Si3Se4 (C2/m) was studied in ML-r²SCAN, where its formation energy per atom equals -0.21 eV atom⁻¹.
Within ML-r2SCAN+rVV10, Ce6V3O2 (R-3m) is found to have a formation energy per atom of -0.99 eV atom⁻¹.
Within ML-r²SCAN, CoNi2Be3 (P63/mmc) is found to have a formation energy per atom of -0.31 eV atom⁻¹.
Gd2Lu2Bi2O9 (P1) was studied in ML-r²SCAN, where its formation energy per atom equals -2.91 eV atom⁻¹.
V7O8 (R-3) was studied in ML-r²SCAN, where its formation energy per atom equals -2.40 eV atom⁻¹.
Within ML-r²SCAN, YPt6Zn (P-3m1) is found to have a formation energy per atom of -0.67 eV atom⁻¹.
Within ML-r2SCAN+rVV10, La8Sb4S3 (C2/m) is found to have a formation energy per atom of -1.75 eV atom⁻¹.
Ag2RuSb (P4/mmm) was studied in ML-r²SCAN, where its formation energy per atom equals 0.17 eV atom⁻¹.